Np2Co2Ga (P4/mbm); ML-DFT-r2SCAN; reflectance (633 nm) 58.9 %
In4Ga4O11 (Pm, monoclinic); ML-r²SCAN shifted to the HSE06 gap; refractive index at 589 nm 2.29
Rh8Ir3Ag (P4/mmm, tetragonal); ML-DFT-r2SCAN; resistivity times mean free path 5.77 ×10⁻¹⁶ Ω m²
Ca3SiP4 (Pnma); ML-r²SCAN+rVV10; vibrational free energy (100 K) 41.5 meV/atom